Estimates, from a fitted model

# ML-estimated band gap [eV]; ML-estimated thermal conductivity k [W m⁻¹ K⁻¹]
La0.75H0.25CoO3: 1.0 2.78
InP0.98As0.02: 1.3 31.9
CeMoO4: 1.8 3.30
Ce0.8Eu0.2NbO4: 3.5 2.46
CdSe0.95S0.05 (P63mc): 1.8 4.26
Cr0.04Ge0.96Te: 0.64 1.73
Na0.3Li0.7Ti2BiO6: 3.4 1.53
AlZn0.5Cd0.5AsSe: 2.3 4.32
NaSb0.97As0.03F6: 4.7 2.74
KHo0.1Gd0.9S2: 3.7 2.48
Gd2S12MoSe3: 1.7 1.30
Ga2FeBi2Se7: 0.9 0.81
Nd2MgIrO6: 0.79 3.63
AgPb2SbS4: 1.5 0.490
ZnMo0.5W0.5O4: 3.4 2.11
Mn1.5Cd0.5TeSe: 2.1 1.86
CsHg0.97Mn0.03AsS3: 2.2 0.464
Bi3FO4: 2.9 1.22
BiMnVN0.25O4.75: 1.9 1.43
Ba3AsP: 1.0 0.82
LiI0.5Br0.5: 6.2 0.98
InGaAs2H5NO9: 4.3 1.49
Rb5BiO4: 2.5 0.85
CdCu2GeSe3.7S0.3: 1.3 1.61